monolayer SnSe2 supported on In (101) | ML-r2SCAN+rVV10 with HSE06 band edges (remark: this method failed a lab check) | barrier height ΦBn: 0.0 eV
Co2AlSi2 (0001) [P-3m1] deposited on MoTe2 (0001) [P63/mmc] | ML-r2SCAN+rVV10 with HSE06 band edges (remark: this method failed a lab check) | barrier height ΦBn: 0.5 eV
ZnAl10O16 in R3m, Al on Zn's site | ML-DFT-HSE06 (remark: further charges may be stable) | ε(+/0) − Ev: 6.5 eV
Ti host with Bi solute at T = 650 K | ML-DFT-r2SCAN | Gibbs free energy of grain boundary segregation: -0.4 eV
GaGeS in R-3m, Vac_S center, at the defect's most favorable μ limit | ML-r2SCAN+rVV10 with HSE06 band edges (remark: further charges may be stable) | defect formation energy E^f for a mid-gap Fermi level: 1.6 eV
Sc5As4S2 in C2/m | ML-DFT-r2SCAN | estimated band gap Eg: 0.0 eV
GaAsP (12.5% P)/In0.125Al0.5625Ga0.3125As0.75P0.25 heterostructure, coherently strained to (001)-oriented GaAs | ML-HSE06 with spin–orbit coupling (remark: this method failed a lab check) | CBO (second layer relative to the first layer): 0.2 eV
crystalline W3TaC4/a-HfO2, with 4.5 interfacial O atoms per nm² | ML-DFT-r2SCAN (remark: a learned potential made the glass) | work of separation W_sep without relaxation: 3.1 J m⁻²